README: all listed values are machine-learned estimates of what the stated method would give and should not be cited as calculations or measurements. Some random noise has been added.

With exchange and correlation described by ML-predicted r2SCAN, the solute segregation energy (energy with the dopant at its preferred interface site less that with it in the semiconductor) for an interstitial Pt atom at the interface of Ge(100) with an overlayer of NbPd₃ (relaxed from COD 1538101) (remark: an idealized interface) is -1.5 eV.
For a system consisting of an extra Co atom between lattice sites at the Ge(110) face beneath a layer of Hf₅Si₃ (remark: an idealized interface), the ML-predicted r2SCAN segregation energy (final minus initial energy as the dopant leaves the semiconductor interior for the best interface site) is -3.19 eV.
Estimated dopant segregation energy for Ge substituting for Si at the boundary between Si(110) and a film of LaIr₂ (relaxed from COD 2310884) (remark: an idealized interface) (ML-predicted r2SCAN): 0.1 eV.
ML-predicted r2SCAN interfacial dopant segregation energy for one Se atom in place of a host Si atom at the buried interface of V₃Si (A15)-covered SiGe(110) (remark: an idealized interface): about -2.23 eV.
With ML-predicted r2SCAN, the solute segregation energy (energy with the dopant at its preferred interface site less that with it in the semiconductor) for a single N interstitial sitting between the amorphous Ga₀.₇La₀.₃O₁.₅ film and the Si(100) surface (remark: an idealized interface; a learned potential made the glass) is -0.8 eV.
For a system consisting of a substitutional S atom placed at the CuSe₂-on-Ge(111) interface (remark: an idealized interface), the ML-predicted r2SCAN segregation energy per atom (most stable interface position minus a position inside the semiconductor) is -1.7 eV.
Here the interface segregation energy for substitutional B located at the Ge(111)/Rh₂Ge boundary (remark: an idealized interface) is given by ML-predicted r2SCAN as -0.7 eV.
Going by ML-predicted r2SCAN, the bulk-to-interface transfer energy (dopant energy at the best interface site minus that in the semiconductor) for the NbGe₂ (CrSi2 type)/Si(111) heterointerface hosting a single Ge atom replacing Si (remark: an idealized interface) should be about -0.08 eV.
Checked the ML-predicted r2SCAN segregation energy (energy change on moving the dopant from inside the semiconductor to its most stable interface site) for an extra Cl atom between lattice sites at the interface that Ge(110) forms with Zr₃Si₂ (remark: an idealized interface) and got -3.0 eV.
Turning to the Zn-on-Si substitution at an interface site in the V₃Si/SiGe(100) stack (remark: an idealized interface), the ML-predicted r2SCAN segregation energy (energy change on moving the dopant from inside the semiconductor to its most stable interface site) amounts to about -1.5 eV.
Estimated segregation energy per dopant atom for the C-on-Si substitution at the SiGe(100) face beneath a layer of Sc₃Si₅ (remark: an idealized interface) (ML-predicted r2SCAN): about -1.6 eV.
The entry for an interstitial Pt atom sitting between the LaPd₃ film and the Si(100) surface (remark: an idealized interface) records the ML-predicted r2SCAN solute segregation energy (energy with the dopant at its preferred interface site less that with it in the semiconductor) as about -2.5 eV.
Density functional theory with ML-predicted r2SCAN puts the interface segregation energy for a single B atom replacing Si at the Hf₅Ge₃/SiGe(110) interface (remark: an idealized interface) at -0.7 eV.
At the ML-predicted r2SCAN level, the segregation energy per dopant atom for the Ir₂Si/Si(111) heterointerface hosting the Ga_Si substitutional defect (remark: an idealized interface) is -0.4 eV.
Estimated segregation energy per atom (most stable interface position minus a position inside the semiconductor) for an interface between TiOs and Si(111) containing the Te_Si substitutional defect (remark: an idealized interface) (ML-predicted r2SCAN): about -2.3 eV.
Here the dopant segregation energy (best interface site relative to the semiconductor interior, negative if the interface is preferred) for the CuGa₂ (relaxed from COD 1524302)/Si(111) heterointerface hosting Sb occupying one Si site (remark: an idealized interface) is given by ML-predicted r2SCAN as -1.4 eV.
For reference, the ML-predicted r2SCAN solute segregation energy (energy with the dopant at its preferred interface site less that with it in the semiconductor) for substitutional C on the Si site at the interface between NbAu₂ and Si(111) (remark: an idealized interface) is -0.5 eV.
For a system consisting of substitutional Mg on the Ge site at the interface that Ge(111) forms with Li (remark: an idealized interface), the ML-predicted r2SCAN dopant segregation energy (positive if the dopant prefers the semiconductor interior to every interface site) is -1.4 eV.
